Surrogate-model predictions.

Calculations on a-La<sub>0.54</sub>Si<sub>0.35</sub>Mg<sub>0.09</sub>Ti<sub>0.02</sub>O<sub>1.13</sub>N<sub>0.34</sub> with an ML model of a learned potential yield a density of 5.04 g/cm³.

Calculations on a-Si<sub>28</sub>Se<sub>25</sub>S<sub>47</sub> (at.%) with an ML model of a learned potential yield a density of 2.18 g/cm³.

Calculations on amorphous Sb27Ge16Se57 with an ML model of a learned potential yield a density of 4.88 g/cm³.

With an ML model of a learned potential, we obtain for amorphous Ti63Si24Mg13 oxide a density of 3.62 g/cm³.

With an ML model of a learned potential, we obtain for a-SiO<sub>2</sub>–MgO–Sc<sub>2</sub>O<sub>3</sub> (66.7 mol% SiO<sub>2</sub>, 25.8 mol% MgO, 7.5 mol% Sc<sub>2</sub>O<sub>3</sub>) a density of 2.57 g/cm³.

Calculations on a-Ga<sub>50</sub>Si<sub>6</sub>Te<sub>15</sub>Se<sub>29</sub> (at.%) with an ML model of a learned potential yield a density of 4.69 g/cm³.

Calculations on amorphous Mg50Si34Al16 oxide with an ML model of a learned potential yield a density of 2.72 g/cm³.

Calculations on a-SiO<sub>2</sub>–La<sub>2</sub>O<sub>3</sub>–Al<sub>2</sub>O<sub>3</sub> (81.7 mol% SiO<sub>2</sub>, 13 mol% La<sub>2</sub>O<sub>3</sub>, 5.3 mol% Al<sub>2</sub>O<sub>3</sub>) with an ML model of a learned potential yield a density of 3.20 g/cm³.